Neural-network predictions for real and hypothetical materials:

Calculations on Cs2S2O7 (C2/c) with ML-r²SCAN yield a F$_{vib}$(1000 K) of -264 meV atom⁻¹.